Estimated by a model fitted to DFT

Formula & Method & Remark & Work of separation [J/m²] \\
\hline
Ta (110) in contact with CdF$_{2}$ (111) & ML-predicted r2SCAN+rVV10 & this method failed a lab check: a work of adhesion's change between two substrates & 2.04 \\
In (001)/BaAgSb (0001) stack & ML-predicted r2SCAN+rVV10 & this method failed a lab check: work of separation & 1.02 \\
Ti$_{6}$Ge$_{5}$ (010)/Zr$_{5}$Te$_{4}$ (110) stack & ML-predicted r2SCAN+rVV10 & - & 1.49 \\
Sc$_{2}$Si$_{2}$O$_{7}$ (010)/Ag$_{2}$GeS$_{3}$ (100) stack & ML-predicted r2SCAN+rVV10 & - & 0.53 \\
Bi (01$\bar{1}$2)/AlTaO$_{4}$ (010) stack & ML-predicted r2SCAN+rVV10 & this method failed a lab check: work of separation & 0.45 \\
orthorhombic perovskite BaTiO$_{3}$ (010)/Bi$_{2}$Al$_{4}$O$_{9}$ (100) stack & ML-predicted r2SCAN+rVV10 & - & 1.07 \\
Sn (100)/NdS$_{2}$ (100) stack & ML-predicted r2SCAN+rVV10 & this method failed a lab check: work of separation & 0.73 \\
I4/mmm La2O2Te(102) on P4/nmm LaCuOS(001) & ML-predicted r2SCAN+rVV10 & - & 1.19 \\
Zr$_{3}$Te (101)/Ti$_{3}$AlN (110) stack & ML-predicted r2SCAN+rVV10 & - & 3.02 \\
Al (111)/Sr$_{3}$P$_{2}$O$_{8}$ (01$\bar{1}$2) stack & ML-predicted r2SCAN+rVV10 & this method failed a lab check: work of separation & 0.76 \\
LaMg$_{3}$ (100)/GaSe (0001) (P6$_{3}$/mmc) stack & ML-predicted r2SCAN+rVV10 & this method failed a lab check: work of separation & 0.6 \\
CoAl (110) in contact with LaInO$_{3}$ (010) & ML-predicted r2SCAN+rVV10 & this method failed a lab check: a work of adhesion's change between two substrates & 2.37 \\
Cu$_{3}$Sn (100)/Cu$_{3}$Au (111) stack & ML-predicted r2SCAN+rVV10 & - & 2.64 \\
Pm-3m HfIr3(111) on P63/mmc Sc2O2S(0001) & ML-predicted r2SCAN+rVV10 & this method failed a lab check: work of separation & 1.38 \\
TaMoN (001)/Si (100) stack & ML-predicted r2SCAN+rVV10 & this method failed a lab check: work of separation & 1.64 \\
AlB$_{2}$ (0001)/PrB$_{6}$ (111) stack & ML-predicted r2SCAN+rVV10 & - & 2.41 \\
Pbcn V2C(110) on I-43d Th3P4(110) & ML-predicted r2SCAN+rVV10 & this method failed a lab check: work of separation & 3.35 \\
V (110) in contact with LaInO$_{3}$ (001) & ML-predicted r2SCAN+rVV10 & this method failed a lab check: a work of adhesion's change between two substrates & 3.95 \\
hexagonal YSi$_{2}$ (10$\bar{1}$1)/LuIr$_{2}$ (100) stack & ML-predicted r2SCAN+rVV10 & - & 3.67 \\
Pm-3m CoAl(100) on C2/m CuAl(10-1) & ML-predicted r2SCAN+rVV10 & - & 5.11 \\
Mg$_{2}$Ge (111)/In$_{6}$S$_{7}$ (001) stack & ML-predicted r2SCAN+rVV10 & - & 0.59 \\
Zn (0001)/Ag$_{2}$BaGeS$_{4}$ (001) stack & ML-predicted r2SCAN+rVV10 & this method failed a lab check: work of separation & 0.57 \\
HoRh (100)/SrCl$_{2}$ (110) stack & ML-predicted r2SCAN+rVV10 & this method failed a lab check: work of separation & 0.77 \\
Ag (110)/ZrTe (10$\bar{1}$0) stack & ML-predicted r2SCAN+rVV10 & - & 1 \\
LaCu$_{2}$ (10$\bar{1}$1)/Ba$_{2}$PbO$_{4}$ (001) stack & ML-predicted r2SCAN+rVV10 & this method failed a lab check: work of separation & 2.13 \\
P3m1 CuScS2(11-20) on I-42d CuInSe2(101) & ML-predicted r2SCAN+rVV10 & - & 0.77 \\
Ba$_{2}$ZnO$_{3}$ (001)/ZnSe (100) stack & ML-predicted r2SCAN+rVV10 & - & 0.98 \\
I4/mmm MoSi2(110) on Pa-3 RuTe2(111) & ML-predicted r2SCAN+rVV10 & this method failed a lab check: work of separation & 1.85 \\
NaRhO$_{2}$ (0001)/NiCl$_{2}$ (0001) stack & ML-predicted r2SCAN+rVV10 & - & 0.57 \\
Bi$_{2}$Al$_{4}$O$_{9}$ (100)/AlAs (110) stack & ML-predicted r2SCAN+rVV10 & - & 1.44 \\
W$_{2}$C (101)/SrZn$_{2}$As$_{2}$ (0001) stack & ML-predicted r2SCAN+rVV10 & this method failed a lab check: work of separation & 2.33 \\
LiPd (10$\bar{1}$1)/ε-GaSe (0001) stack & ML-predicted r2SCAN+rVV10 & this method failed a lab check: work of separation & 0.88 \\